Estimated by a model fitted to DFT

According to estimated r²SCAN+rVV10, orthorhombic Ba2ZnSb2(010) grown on tetragonal germanium dioxide (100) has a work of separation of 0.8 J/m^2.